Estimates, from a fitted model

ML-estimated incompressibility [gigapascals]:
Ca6BiFe(NdO3)6 = 123
GaV₄Te₈ = 56
Ho₂Os₂O₇ = 198
Bi₁₀Te₁₄O = 37.5
Sr₃MnNiO₆ = 133
P63/mmc Ti3Si0.3Ge0.7C2 = 178
Rb₆TiV₂W₆O₂₈ = 65
K₃Mn₃Cu₂F₁₈ = 31.2
Na₂CuSO₄I₂ = 24.0
CaMn3O4 = 135
Zr₂Sb (P6₃/mmc, #194) = 103
Nd0.95Ho0.05P = 88
NaSrCl₃ = 26.5
Ga₄SiC₄ = 155
Ir2Al = 279
CsPd₂As₂ (I4/mmm, #139) = 31.5